Properties predicted by machine learning for possibly hypothetical materials (not first-principles results)

Crystal, Space group, Theory, Remark, Result
"In0.1875Al0.625Ga0.1875N/AlxGa1−xN (x = 0.75) heterojunction, (0001) orientation, at the in-plane lattice constant of GaN", -, ML-HSE06 + SOC, this method failed a lab check, conduction band offset ΔEc (positive if lower in In0.1875Al0.625Ga0.1875N) 0.78 eV
rhombohedral Lu3 Sc3 Sn2 V2, R3m, ML-r2SCAN+rVV10, -, predicted Eg 0.00 eV